Estimated by a model fitted to DFT

Q: What does surrogate r2SCAN+rVV10 give for rhombohedral Ba₂PCl(0001) with a rhombohedral Al₂O₃(0001) overlayer?
A: The work of separation is 0.7 J m-2.

Q: What does surrogate r2SCAN+rVV10 give for face-centered cubic Ag(100) with a hexagonal C(0001) overlayer?
A: The work of separation is 0.5 J m-2.

Q: What does surrogate r2SCAN+rVV10 give for Cmc21 WP2(021) on Im-3m K(110)?
A: The work of separation is 1.5 J m-2.

Task: estimate the surrogate r2SCAN+rVV10 result for cubic ZnS(111)A with a fcc Cu(111) overlayer (remark: this method failed a lab check: work of separation).
Answer: work of separation 1.2 J m-2

Q: What does surrogate r2SCAN+rVV10 give for P63/mmc AlTi4N3(0001) on P63/mmc Ti3SiC2(0001)?
A: The work of separation is 5.8 J m-2.

Q: What does surrogate r2SCAN+rVV10 give for the MnP-structured NiGe(111)/Li(110) interface (remark: this method has passed no lab check, and failed one on pairs that react)?
A: The work of separation is 2 J m-2.

Q: What does surrogate r2SCAN+rVV10 give for trigonal Ta₂C(011̄1) with a cubic Ir(111) overlayer?
A: The work of separation is 5.1 J m-2.

Q: What does surrogate r2SCAN+rVV10 give for cubic SnTe(110) with an orthorhombic V₂MoO₈(010) overlayer?
A: The work of separation is 1 J m-2.

Q: What does surrogate r2SCAN+rVV10 give for hexagonal Ti₂AlC(0001) with a hexagonal Pt₂Si₃(0001) overlayer?
A: The work of separation is 4.3 J m-2.

Q: What does surrogate r2SCAN+rVV10 give for Rh(111) on WSi2(001) (molybdenum disilicide structure) (remark: this method has passed no lab check, and failed one on pairs that react)?
A: The work of separation is 5.1 J m-2.

Q: What does surrogate r2SCAN+rVV10 give for Im-3m Nb(100) on Fm-3m HgPo(100)?
A: The work of separation is 2.7 J m-2.

Task: estimate the surrogate r2SCAN+rVV10 result for Fd-3m HfW2(110) on Fd-3m YPt2(110).
Answer: work of separation 5.1 J m-2

Task: estimate the surrogate r2SCAN+rVV10 result for B2 ErMg(110) with a pyrite-type PdSb₂(110) overlayer.
Answer: work of separation 2.8 J m-2

Q: What does surrogate r2SCAN+rVV10 give for monoclinic Ga₂O₃(100) with a hexagonal BaAg₅(101̄0) overlayer (remark: this method failed a lab check: work of separation)?
A: The work of separation is 1.2 J m-2.

Q: What does surrogate r2SCAN+rVV10 give for tetragonal Dy₂O₂Te(103) with a tetragonal PbTiO₃(100) overlayer?
A: The work of separation is 1.7 J m-2.

Q: What does surrogate r2SCAN+rVV10 give for MAX-phase V₂GaC(0001) with a fluorite-type NiSi₂(110) overlayer?
A: The work of separation is 4.4 J m-2.